ML-DFT (r2SCAN) predicts that Pa1 Ti1 U1 [P63/mmc] has a (ρλ)_max (worst transport axis) of 15.2 ×10⁻¹⁶ Ω m². ML-DFT (r2SCAN) gives Cu4 Eu1 Ge2 [Cmmm] a (ρλ)_max (worst transport axis) of 14.2 ×10⁻¹⁶ Ω m². ML-DFT (r2SCAN) predicts that Co9 Mg2 Y1 [R-3m] has a (ρλ)_max (worst transport axis) of 15.2 ×10⁻¹⁶ Ω m². ML-DFT (r2SCAN) predicts that Al1 Sr2 Zn1 [P21/m] has a (ρλ)_max (worst transport axis) of 58 ×10⁻¹⁶ Ω m². ML-DFT (r2SCAN) predicts that Cu4 Ga4 Sc3 [Immm] has a (ρλ)_max (worst transport axis) of 21.2 ×10⁻¹⁶ Ω m². ML-DFT (r2SCAN) gives Sr2CuSi [P21/m] a (ρλ)_max (worst transport axis) of 68 ×10⁻¹⁶ Ω m². ML-DFT (r2SCAN) gives Au8 Ga1 Zn2 [C2/m] a (ρλ)_max (worst transport axis) of 14.9 ×10⁻¹⁶ Ω m². ML-DFT (r2SCAN) gives Ir3 Rh1 Sr2 Te4 [P-4m2] a (ρλ)_max (worst transport axis) of 73 ×10⁻¹⁶ Ω m². ML-DFT (r2SCAN) gives Ge3 Ir2 Sr4 [P2/m] a (ρλ)_max (worst transport axis) of 98 ×10⁻¹⁶ Ω m². ML-r2SCAN+rVV10 predicts that C1 Fe1 Ir1 [P4/nmm] has a (ρλ)_max (worst transport axis) of 34.3 ×10⁻¹⁶ Ω m². ML-DFT (r2SCAN) predicts that Pb1 S3 Ta1 [Pnma] has a (ρλ)_max (worst transport axis) of 218 ×10⁻¹⁶ Ω m². ML-DFT (r2SCAN) predicts that Co3 Ga2 Rh2 [Pbcm] has a (ρλ)_max (worst transport axis) of 22.9 ×10⁻¹⁶ Ω m². ML-DFT (r2SCAN) gives Ga4 Pd7 Se4 Ti1 [C2/c] a (ρλ)_max (worst transport axis) of 68 ×10⁻¹⁶ Ω m². ML-DFT (r2SCAN) gives Cu1 Ge2 Pd1 Sm1 [I-4m2] a (ρλ)_max (worst transport axis) of 16.6 ×10⁻¹⁶ Ω m². ML-DFT (r2SCAN) predicts that Mg1 Pd2 Rh2 [I4/mmm] has a (ρλ)_max (worst transport axis) of 17.0 ×10⁻¹⁶ Ω m². ML-DFT (r2SCAN) predicts that VIrSi [Pnma] has a (ρλ)_max (worst transport axis) of 150 ×10⁻¹⁶ Ω m². ML-DFT (r2SCAN) predicts that Al9 Ni9 Sr2 Ta4 [I-4m2] has a (ρλ)_max (worst transport axis) of 113 ×10⁻¹⁶ Ω m². ML-DFT (r2SCAN) predicts that Zr5Ta4Pt [P4/mmm] has a (ρλ)_max (worst transport axis) of 23.3 ×10⁻¹⁶ Ω m². ML-DFT (r2SCAN) gives Ag3 Nd1 Sb2 [P-3m1] a (ρλ)_max (worst transport axis) of 148 ×10⁻¹⁶ Ω m². ML-DFT (r2SCAN) gives Al1 Fe2 Ru6 Ta2 Ti1 [Pm] a (ρλ)_max (worst transport axis) of 43.7 ×10⁻¹⁶ Ω m². ML-DFT (r2SCAN) gives Zr14Sc2TiMo2Pt [P4/nmm] a (ρλ)_max (worst transport axis) of 24.5 ×10⁻¹⁶ Ω m². ML-DFT (r2SCAN) predicts that Ca16CuPd3Pt4Au6 [R-3m] has a (ρλ)_max (worst transport axis) of 25.8 ×10⁻¹⁶ Ω m². ML-DFT (r2SCAN) predicts that Ge4 Mg2 Zr1 [I4/mmm] has a (ρλ)_max (worst transport axis) of 19.4 ×10⁻¹⁶ Ω m². ML-DFT (r2SCAN) gives Ag1 Ge4 In1 [C2/m] a (ρλ)_max (worst transport axis) of 69 ×10⁻¹⁶ Ω m².